Estimated by a model fitted to DFT

{"compound": "bixbyite In2O3", "space_group": "Ia-3, no. 206", "system": "substitutional Te on the O site paired with substitutional Ti on the In site (TeO–TiIn)", "method": "estimated HSE06", "binding energy (positive if they attract) (Te_O(+6) + Ti_In(+1) → Te_O–Ti_In(+7)) [eV]": -0.86}
{"compound": "rhombohedral LaAlO3", "system": "substitutional Fe on the La site paired with substitutional N on the O site (FeLa–NO)", "method": "ML-predicted HSE06", "binding energy (positive if they attract) (Fe_La(0) + N_O(-1) → Fe_La–N_O(-1)) [eV]": 0.57}
{"compound": "θ-Al2O3", "space_group": "C2/m, no. 12", "system": "substitutional Ga on the Al site paired with substitutional La on the Al site (GaAl–LaAl)", "method": "ML-HSE06", "binding energy (positive if they attract) (between neutral defects) [eV]": 0.03}
{"compound": "MgO", "space_group": "Fm-3m", "system": "Sc on Mg's site next to interstitial H", "method": "estimated HSE06", "remark": "shallow levels aren't counted", "transition level above valence band (+2/0) [eV]": 4.06}
{"compound": "SnO", "space_group": "P4/nmm, no. 129", "system": "interstitial Br diffusion, tetragonal, q=+3", "method": "estimated r2SCAN", "migration barrier [eV]": 1.08}
{"compound": "rutile TiO2", "space_group": "P42/mnm", "system": "Si on Ti's site next to W on Ti's site", "method": "ML-estimated HSE06", "remark": "shallow levels aren't counted", "transition level above valence band (+2/+1) [eV]": 2.76}
{"compound": "α-GaN", "system": "Ga-site vacancy paired with a Li interstitial (V(Ga)–Li(i))", "method": "estimated HSE06", "binding energy (positive if they attract) (Fermi level at the valence band's top) [eV]": 0.37}
{"compound": "ZB GaAs", "system": "substitutional Zn on the Ga site paired with the As self-interstitial (Zn(Ga)–As(i))", "method": "ML-HSE06", "binding energy (positive if they attract) (Zn_Ga(-1) + As_i(+2) → Zn_Ga–As_i(+1)) [eV]": 0.97}
{"compound": "ordered Hf0.5Zr0.5O2", "space_group": "Pc, no. 7", "system": "substitutional Sr on the Hf site paired with substitutional Zn on the Zr site (SrHf–ZnZr), ordered alloy phase", "method": "ML-predicted HSE06", "binding energy (positive if they attract) (between neutral defects) [eV]": 1.41}
{"compound": "monoclinic HfO2", "space_group": "P21/c, no. 14", "system": "Mn interstitial paired with a N interstitial (Mn(i)–N(i))", "method": "ML-HSE06", "remark": "shallow levels aren't counted", "transition level above valence band (+7/+6) [eV]": 0.25}
{"compound": "monoclinic ZrO2", "space_group": "P21/c", "system": "As on O's site next to Cl on O's site", "method": "ML-HSE06", "remark": "shallow levels aren't counted", "transition level above valence band (+6/+4) [eV]": 1.67}
{"compound": "HfSiO4", "space_group": "I41/amd, no. 141", "system": "substitutional Sr on the Si site paired with a Mn interstitial (Sr(Si)–Mn(i))", "method": "estimated HSE06", "binding energy (positive if they attract) (Fermi level at the conduction band's bottom) [eV]": -0.62}
{"compound": "diamond (C)", "system": "substitutional Sn paired with a Be interstitial (Sn(C)–Be(i))", "method": "ML-predicted HSE06", "remark": "shallow levels aren't counted", "transition level above valence band (+1/0) [eV]": 3.21}
{"compound": "zinc-blende SiGe", "space_group": "F-43m", "system": "Ca on Ge's site next to interstitial O, an ordered alloy", "method": "ML-HSE06", "binding energy (positive if they attract) (between neutral defects) [eV]": 1.16}
{"compound": "tetragonal GeO2", "system": "substitutional W on the Ge site paired with substitutional Zr on the Ge site (WGe–ZrGe)", "method": "ML-estimated HSE06", "binding energy (positive if they attract) (between neutral defects) [eV]": 0.25}
{"compound": "SiC", "space_group": "P63mc", "system": "In migration by the vacancy mechanism, 4H, on Si's site, paired with a vacancy of Si, charge -1", "method": "ML-estimated r2SCAN", "migration barrier [eV]": 4.92}
{"compound": "β-Si3N4", "system": "substitutional B on the Si site paired with substitutional Ba on the Si site (BSi–BaSi)", "method": "surrogate HSE06", "binding energy (positive if they attract) (Fermi level at the conduction band's bottom) [eV]": -0.39}
{"compound": "Au", "space_group": "Fm-3m, no. 225", "system": "interstitial F diffusion, fcc", "method": "ML-r2SCAN", "migration barrier [eV]": 0.3}
{"compound": "cubic Sc2O3", "space_group": "Ia-3, no. 206", "system": "substitutional La on the Sc site paired with substitutional Sr on the Sc site (LaSc–SrSc)", "method": "ML-HSE06", "remark": "shallow levels aren't counted", "transition level below conduction band (+1/0) [eV]": 4.99}
{"compound": "Si2N2O", "space_group": "Cmc21", "system": "B on Si's site next to Sr on Si's site", "method": "estimated HSE06", "remark": "shallow levels aren't counted", "transition level below conduction band (0/-1) [eV]": 4.99}
{"compound": "zinc blende CdTe", "space_group": "F-43m, no. 216", "system": "substitutional As on the Te site paired with substitutional O on the Te site (AsTe–OTe)", "method": "estimated HSE06", "remark": "shallow levels aren't counted", "transition level below conduction band (+1/-1) [eV]": 1.24}
{"compound": "Cu2O", "space_group": "Pn-3m, no. 224", "system": "interstitial Pt diffusion, cuprite, q=0", "method": "ML-predicted HSE06", "migration barrier [eV]": 0.8}
{"compound": "YF3", "space_group": "Pnma, no. 62", "system": "interstitial Br diffusion, orthorhombic, q=+1", "method": "ML-r2SCAN", "migration barrier [eV]": 0.88}
{"compound": "Ge-I", "system": "substitutional Sn paired with substitutional Zn (SnGe–ZnGe)", "method": "surrogate HSE06", "remark": "shallow levels aren't counted", "transition level above valence band (-1/-2) [eV]": 0.18}